Estimates for ideal, clean interfaces

[surrogate r²SCAN+rVV10] tetragonal Ir3Si(001)/orthorhombic TiSi(110) junction: work of separation = 4.74 J m⁻²
[surrogate r²SCAN+rVV10] hexagonal Hf5Ge3(10-10)/orthorhombic CaTiO3(001) junction (remark: this method failed a lab check: work of separation): work of separation = 2.63 J m⁻²
[surrogate r²SCAN+rVV10] monoclinic ZnSiO3(110)/orthorhombic Sr3GeO(010) junction: work of separation = 1.16 J m⁻²
[surrogate r²SCAN+rVV10] hexagonal LaGa2(0001)/4H SiC(11-20) junction (remark: this method failed a lab check: work of separation): work of separation = 2.77 J m⁻²